Estimates for ideal, clean interfaces

1. tetragonal protactinium(101) on top of cubic lithium(110): ML-estimated r2SCAN+rVV10 interfacial work of separation 2.1 J m⁻²